Ti6AlZn3Ni (space group Ama2)
functional: ML-r2SCAN
plasma frequency: 1.92 eV

Zr4GeC2 (space group Cmcm), (131) surface
functional: ML-r2SCAN+rVV10
surface energy: 2.23 J/m²

Ir (space group Fm-3m), dilute Rh impurity
functional: ML-r2SCAN
heat of solution from its element: -0.09 eV

a-As21Ge11Se68
functional: an ML model of a learned potential
density: 4.09 g/cm³

crystalline ScPd/amorphous HfO2
functional: ML-r2SCAN
remark: a learned potential made the glass; this method failed a lab check
effective work function: 3.54 eV

Pt2Ga3 on AlGaAs2(001)
functional: ML-r2SCAN with HSE06 band edges
remark: this method failed a lab check
electron barrier: 1.00 eV

junction between Hg0.5625Cd0.4375S0.75Se0.25 and In0.6875Al0.125Ga0.1875As, strained to AlSb (001)
functional: ML-HSE06 + spin-orbit coupling
remark: this method failed a lab check
electron barrier from the first layer into the second: 0.30 eV

amorphous Hf56Mg27La17 oxide
functional: ML-r2SCAN
remark: a learned potential made the glass
static dielectric constant: 18.7

Ag15Sc (space group Pm-3m)
functional: ML-r2SCAN
plasma frequency: 5.75 eV

amorphous N27Si73 at 2.714 g/cm³
functional: ML-r2SCAN
remark: a learned potential made the glass
static dielectric constant: 16.1

MoPt2Si3 on SiGe(110)
functional: ML-r2SCAN with HSE06 band edges
remark: this method failed a lab check
electron barrier: 0.84 eV

La8MgCo6 (space group R-3), (01-12) surface
functional: ML-r2SCAN
work function: 2.53 eV

TiPdGe on InAlAs2 (001)
functional: ML-r2SCAN with HSE06 band edges
remark: this method failed a lab check
electron barrier: 0.53 eV

Ca3Lu4Hf4O17 (space group Pbca)
functional: ML-r2SCAN
hole mass: 7.1 m_e

CsRbC3N3 (space group P1)
functional: ML-r2SCANh
electronic permittivity: 2.35

a-Ta0.52Lu0.21Ti0.18Si0.09O2.155
functional: ML-r2SCAN+rVV10
remark: a learned potential made the glass
Young's modulus: 97 GPa